Machine-learning estimates, not calculations

{"compound": "ScPt (110) grown on Pd₄S (110)", "method": "ML-r²SCAN+rVV10", "ideal work of separation (W_sep) [J/m2]": 3.54}
{"compound": "Pd₇Se₄ (010) grown on AgTcO₄ (112)", "method": "ML-r²SCAN+rVV10", "remark": "this method failed a lab check: work of separation", "ideal work of separation (W_sep) [J/m2]": 0.78}
{"compound": "Hf₂Si (001) grown on WSi₂ (001)", "method": "ML-r²SCAN+rVV10", "ideal work of separation (W_sep) [J/m2]": 4.52}
{"compound": "Fd-3m LaNi2(110) on P63/mmc Ti(10-11)", "method": "ML-r²SCAN+rVV10", "ideal work of separation (W_sep) [J/m2]": 3.56}
{"compound": "RuAl (110) grown on ScAl₃ (110)", "method": "ML-r²SCAN+rVV10", "ideal work of separation (W_sep) [J/m2]": 4.07}
{"compound": "LuRh₂ (111) grown on MoSe₂ (0001)", "method": "ML-r²SCAN+rVV10", "remark": "this method failed a lab check: work of separation", "ideal work of separation (W_sep) [J/m2]": 1.37}
{"compound": "CuAu₃ (110) grown on Cr₃C₂ (001)", "method": "ML-r²SCAN+rVV10", "ideal work of separation (W_sep) [J/m2]": 3.09}
{"compound": "Fddd TiSi2(010) on P3121 AlPO4(0001)", "method": "ML-r²SCAN+rVV10", "remark": "this method failed a lab check: work of separation", "ideal work of separation (W_sep) [J/m2]": 1.37}